compound  space group  case  method  remark  result
orthorhombic Cs₉Rb₃Ga₆S₂₆  P2₁2₁2, orthorhombic  -  ML-r2SCAN+rVV10  -  K0 18.1 GPa
Na(110) on BaF2(111) (fluorite structure)  -  -  ML-r2SCAN+rVV10  this method failed a lab check  reversible work per unit area to separate the interface into two free surfaces 0.28 J m-2
InFeS3  P21/c  -  ML-r2SCAN and r2SCAN+rVV10  -  low-frequency dielectric constant 14.5
AuAlSiSe4  I-4  -  ML-r2SCAN+rVV10  -  modulus of rigidity (G) 21.3 GPa
triclinic C₉H₁₉Cl₂N₃O₅Pt  P1̄, triclinic  point defect V_Pt  ML-r2SCAN+rVV10 with HSE06 band edges  further charges may be stable  (+1/0) CTL above the VBM 0.69 eV
tetragonal AlB₂IrRu  P4/mbm, tetragonal  -  ML-DFT-r2SCAN  -  predicted band gap 0.00 eV
ScPt(110) (Pm3̄m) on a LaVO₄(100) (I4₁/amd) substrate  -  -  ML-r2SCAN+rVV10  this method failed a lab check  work per unit area to separate the interface into two free surfaces 1.40 J m-2
hexagonal La₂GaAl₃  P6̄m2, hexagonal  -  ML-DFT-r2SCAN  -  K0 67 GPa
Zn(101̄0)/1L-ZrSe₂  -  -  ML-r2SCAN+rVV10  -  work per unit area to rigidly separate the interface 0.49 J m-2
Re₃Nb electrode on HfO₂  -  -  ML-DFT-r2SCAN  a learned potential made the glass; this method failed a lab check  effective metal work function 3.91 eV
tetragonal CsSb₂Cl₇(110) surface  P4/mmm, tetragonal  -  ML-r2SCAN+rVV10  -  surface formation energy 0.16 J m-2
rhombohedral Zr₂SbS(011̄8) surface  R3m, rhombohedral  -  ML-DFT-r2SCAN  -  surface formation energy 0.82 J m-2
orthorhombic calcium bismuth tantalate  -  point defect Al_Ta  ML-r2SCAN with HSE06 band edges  further charges may be stable  (0/−1) CTL above the VBM 0.93 eV
rhombohedral VMgO₃  R3, rhombohedral  -  ML-r2SCAN+U and HSE06  -  low-frequency dielectric constant 17.7
orthorhombic Sc₂ZrO(510) surface  Cmmm, orthorhombic  -  ML-DFT-r2SCAN  -  workfunction 3.47 eV
Mn₂Au(001) (I4/mmm)/In₂Si₂O₇(010) (C2/m)  -  -  ML-r2SCAN+rVV10 with HSE06 band edges  this method failed a lab check  Schottky barrier Φn 0.78 eV
cubic lithium magnesium nitride  F4̄3m, cubic  -  ML-DFT-r2SCAN  -  K0 106 GPa
amorphous zirconium silicon calcium oxide (Zr₀.₄₁Si₀.₃₆Ca₀.₂₃O₁.₇₇)  -  -  ML-r2SCAN+rVV10  a learned potential made the glass  tensile modulus 92 GPa
rhombohedral Ba₃SmInS₆  R3̄c, rhombohedral  -  ML-r2SCAN+rVV10  -  K0 55 GPa
orthorhombic K₂GaO₃  Pmmn, orthorhombic  -  ML-r2SCAN+U  -  ion-clamped dielectric constant 2.81
orthorhombic ZrPd₆Zn₅  Cmmm, orthorhombic  -  ML-DFT-r2SCAN  -  modulus of rigidity (G) 51 GPa
orthorhombic Ba₃GeTe₆Se₄  Cmmm, orthorhombic  -  ML-DFT-HSE06  -  ion-clamped dielectric constant 10.0
tetragonal Mn₂Ni₉Fe  P4/mmm, tetragonal  -  ML-DFT-r2SCAN  -  plasma frequency ωp 5.45 eV
PbMg3B8Te12  P1  -  ML-HSEsol  -  predicted band gap 1.44 eV
tetragonal LiAgPtS₂  P4/ncc, tetragonal  -  ML-DFT-HSE06  -  predicted band gap 1.54 eV
monoclinic Sr₃Se₂O₉  C2/c, monoclinic  -  ML-DFT-HSE06  without LO-TO splitting  top zone-centre optical mode 850 cm^-1
rhombohedral Sr₃SnS₄  R3̄m, rhombohedral  point defect Snᵢ  ML-r2SCAN with HSE06 band edges  further charges may be stable  (+1/0) CTL above the VBM 1.55 eV
Fm-3m Au(100) on Ama2 Sr2GeSe4(100)  -  -  ML-r2SCAN+rVV10 with HSE06 band edges  this method failed a lab check  Schottky barrier Φn 0.93 eV
YF₃(111) with a Zn(0001) overlayer  -  -  ML-r2SCAN+rVV10 with HSE06 band edges  -  Schottky barrier Φn 4.01 eV
Zn2GeSiAs4  I-4  As vacancy  ML-r2SCAN with HSE06 band edges  further charges may be stable  (0/−1) CTL above the VBM 0.60 eV
Cu host with Re solute at T = 750 K  -  -  ML-DFT-r2SCAN  -  Gibbs energy of GB segregation -0.26 eV
In0.3125Ga0.6875As0.375Sb0.625/GaAs on In0.625Ga0.375P(001)  -  -  ML-HSE06 + spin-orbit coupling  this method failed a lab check  ΔEv (In₀.₃₁₂₅Ga₀.₆₈₇₅As₀.₃₇₅Sb₀.₆₂₅ relative to GaAs) 0.81 eV